Compound, Space group, Theory, Predicted band gap [eV]
platinum thallium rhodium oxide PtTlRh2O6, "C2/m, no. 12", ML-DFT-HSE06, 0.15
intermetallic Ca2Pt2Cd, "C2/c, no. 15", ML-DFT-HSE06, 0.00
Sr3Al8In3Ge3Rh3, P3m1, ML-DFT-HSE06, 0.00
sodium aluminum cobalt oxide Na20Al3CoO16, "Pmmn, no. 59", ML-DD-r²SCANH, 4.78